These calculated values have been blurred a little, so none is exact

{"formula": "α-Al2O3", "sg": "R-3c", "case": "Zn on Al's site next to a vacancy of O", "xc": "approximate HSE", "acceptor level (0/−) above E_v [eV]": 3.8}
{"formula": "rutile SnO2", "sg": "P42/mnm", "case": "Nb on Sn's site next to a vacancy of Sn", "xc": "approximate HSE", "remark": "Nb_Sn–v_Sn can rearrange into a lower defect; v_Sn can rearrange into a lower defect", "binding energy of the complex (positive if bound) for Nb_Sn⁺ + V_Sn³⁻ ⇌ (Nb_Sn-V_Sn)²⁻ [eV]": 3.12}
{"formula": "zinc blende InP", "sg": "F4̄3m", "case": "vacancy–O complex (V_P–O_P)", "xc": "approximate HSE", "remark": "the host may rearrange around O_P–v_P(0)", "binding energy of the complex (positive if bound) for neutral defects [eV]": 1.08}
{"formula": "fluorite CeO₂", "case": "substitutional Sc on the Ce site", "xc": "approximate HSE", "remark": "the host may rearrange around Sc_Ce(+1); the host may rearrange around Sc_Ce(+2)", "double donor level (2+/+) above E_v [eV]": 0.28}
{"formula": "2H-WSe₂", "case": "P–Mo complex (P_Se–Mo_W)", "xc": "approximate HSE", "binding energy of the complex (positive if bound) for Fermi level at the conduction band minimum [eV]": -0.22}
{"formula": "beta-Ga2O3", "sg": "C2/m", "case": "Zr on Ga's site next to a vacancy of Ga", "xc": "approximate HSE", "remark": "Zr_Ga–v_Ga can rearrange into a lower defect; v_Ga can rearrange into a lower defect", "binding energy of the complex (positive if bound) for neutral defects [eV]": 3.59}
{"formula": "CuAu-I ordered InGaAs2", "sg": "P-4m2", "case": "S on As's site next to a vacancy of Ga, an ordered alloy", "xc": "approximate HSE", "double acceptor level (−/2−) above E_v [eV]": 0.11}
{"formula": "tetragonal TiSrO₃", "sg": "I4/mcm", "case": "titanium–oxygen divacancy (V_Ti–V_O)", "xc": "approximate HSE", "remark": "sensitive to the host's soft mode; the perfect host can distort, which the reference lacks; the host may rearrange around v_O–v_Ti(+2); a lower state of v_O–v_Ti(+2) may be missing; the host may rearrange around v_Ti(0); v_Ti can rearrange into a lower defect", "binding energy of the complex (positive if bound) for V_O²⁺ + V_Ti⁰ ⇌ (V_O-V_Ti)²⁺ [eV]": 0.64}
{"formula": "diamond cubic Si", "sg": "Fd3̄m", "case": "N–Au complex (N_Si–Au_Si)", "xc": "approximate HSE", "acceptor level (0/−) below E_c [eV]": 0.27}
{"formula": "zircon-type ZrSiO₄", "case": "diffusion of interstitial Ni, net charge 0", "xc": "approximate HSE", "barrier to migration in the [0 0 1] direction [eV]": 0.23}
{"formula": "β-Si₃N₄", "case": "P–O complex (P_Si–O_N)", "xc": "approximate HSE", "remark": "the host may rearrange around O_N(-1)", "binding energy of the complex (positive if bound) for O_N⁻ + P_Si⁻ ⇌ (O_N-P_Si)²⁻ [eV]": 2.31}
{"formula": "ZrHfO₄", "sg": "Pc", "case": "Ta–F complex (Ta_Hf–F_O), an ordered alloy", "xc": "approximate HSE", "remark": "F_O–Ta_Hf(-6) may not be converged; some electrons of F_O–Ta_Hf(-6) may be the host's own", "transition level (2−/6−) above E_v [eV]": 5.33}
{"formula": "bixbyite In₂O₃", "sg": "Ia3̄", "case": "Zn–Mo complex (Zn_In–Mo_In)", "xc": "approximate HSE", "binding energy of the complex (positive if bound) for Mo_In³⁺ + Zn_In⁻ ⇌ (Mo_In-Zn_In)²⁺ [eV]": 1.5}
{"formula": "hexagonal BN", "case": "migration of the F_N–V_N pair, triply positive", "xc": "approximate r²SCAN", "remark": "r2SCAN's barrier changed by -0.39 eV from the smaller supercell to the larger, so it may not be converged in the cell's size; The guest and the vacancy have formal charges of one sign, so they may repel, and be kept together only by the definition; At the highest saddle the closed shell isn't the lowest electronic state", "migration barrier in all three dimensions [eV]": 4.51}
{"formula": "zinc-blende ZnSe", "sg": "F-43m", "case": "In on Zn's site next to a vacancy of Zn", "xc": "approximate HSE", "binding energy of the complex (positive if bound) for neutral defects [eV]": 2.27}
{"formula": "zinc blende GaP", "case": "Te–N complex (Te_P–N_P)", "xc": "approximate HSE", "remark": "the host may rearrange around N_P–Te_P(-1)", "transition level (+/−) above E_v [eV]": 2.12}
{"formula": "hexagonal GaN", "case": "Fe–As complex (Fe_Ga–As_N)", "xc": "approximate HSE", "binding energy of the complex (positive if bound) for As_N⁺ + Fe_Ga⁰ + h⁺ ⇌ (As_N-Fe_Ga)²⁺ [eV]": 0.96}
{"formula": "2H-AlN", "case": "Zr–Si complex (Zr_Al–Si_Al)", "xc": "approximate HSE", "double donor level (2+/+) above E_v [eV]": 3.91}
{"formula": "4H-SiC", "case": "H–Cl complex (Hᵢ–Cl_C)", "xc": "approximate HSE", "binding energy of the complex (positive if bound) for Cl_C⁰ + Hᵢ⁻ ⇌ (Cl_C-Hᵢ)⁻ [eV]": 1.23}
{"formula": "alpha-SnO", "sg": "P4/nmm", "case": "Na–Na complex (Na_Sn–Na_Sn)", "xc": "approximate HSE", "binding energy of the complex (positive if bound) for Fermi level in the middle of the gap [eV]": 0.07}
{"formula": "diamond-cubic C", "case": "diffusion of interstitial La, triply positive", "xc": "approximate r²SCAN", "remark": "In r2SCAN, with 2 unpaired electrons, a form that isn't compact lies up to 1.6 eV below the one that the barrier counts from", "migration barrier in all three dimensions [eV]": 2.94}
{"formula": "BeO", "sg": "P63mc", "case": "P migration by the interstitial mechanism, wurtzite, charge -1", "xc": "approximate r²SCAN", "migration barrier in all three dimensions [eV]": 1.35}
{"formula": "rock salt TiN", "case": "migration of the In_Ti–V_Ti pair", "xc": "approximate r²SCAN", "migration barrier in all three dimensions [eV]": 3.69}
{"formula": "Si₂N₂O", "sg": "Cmc2₁", "case": "F–F complex (F_O–F_O)", "xc": "approximate HSE", "binding energy of the complex (positive if bound) for Fermi level at the valence band maximum [eV]": -0.28}
{"formula": "cubic Sc₂O₃", "case": "H–N complex (Hᵢ–N_O)", "xc": "approximate HSE", "transition level (3+/0) above E_v [eV]": 1.4}
{"formula": "monoclinic ZrO₂", "sg": "P2₁/c", "case": "vacancy–F complex (V_O–F_O)", "xc": "approximate HSE", "binding energy of the complex (positive if bound) for F_O⁰ + V_O⁻ ⇌ (F_O-V_O)⁻ [eV]": 0.65}
{"formula": "periclase (MgO)", "case": "Ti–N complex (Ti_Mg–N_O)", "xc": "approximate HSE", "acceptor level (0/−) below E_c [eV]": 0.38}
{"formula": "monoclinic HfO2", "sg": "P21/c", "case": "Ca on Hf's site next to N on O's site", "xc": "approximate HSE", "remark": "the host may rearrange around Ca_Hf–N_O(+4); Ca_Hf–N_O(+4) may not be converged", "transition level (4+/3+) above E_v [eV]": 0.56}
{"formula": "zinc blende SiGe", "sg": "F4̄3m", "case": "vacancy–B complex (V_Si–B_Ge), an ordered alloy", "xc": "approximate HSE", "binding energy of the complex (positive if bound) for B_Ge⁻ + V_Si⁻ ⇌ (B_Ge-V_Si)²⁻ [eV]": -0.77}
{"formula": "wurtzite ZnO", "case": "migration of the Li_Zn–V_Zn pair, triply negative", "xc": "approximate r²SCAN", "remark": "The guest and the vacancy have formal charges of one sign, so they may repel, and be kept together only by the definition", "migration barrier within the (0 0 1) plane [eV]": 0.94}
{"formula": "2H-WS2", "sg": "P63/mmc", "case": "N on S's site", "xc": "approximate HSE", "acceptor level (0/−) above E_v [eV]": 0.1}
{"formula": "α-quartz SiO₂", "case": "F–C complex (Fᵢ–C_Si)", "xc": "approximate HSE", "remark": "C_Si–F_i(+1) can rearrange into a lower defect; C_Si–F_i(0) can rearrange into a lower defect; C_Si–F_i can rearrange into a lower defect", "donor level (+/0) above E_v [eV]": 2.47}